Machine-learning estimates, not calculations

Compound	Theory	Remark	Work of separation [J/m²]
Pm-3m SrMg(100) on P-3m1 Ni2In3(10-10)	estimated r2SCAN+rVV10	-	2.4
film of cubic LuRh2(100) on orthorhombic Gd3NbO7(010)	estimated r2SCAN+rVV10	this method failed a lab check: work of separation	2.1
Pnma Pt2Ge3(100) on P63/m Nb3S4(10-10)	estimated r2SCAN+rVV10	-	1.8
beryllium(0001)/potassium chloride (110) (rock salt structure) interface	estimated r2SCAN+rVV10	this method failed a lab check: a work of adhesion's change between two substrates	0.4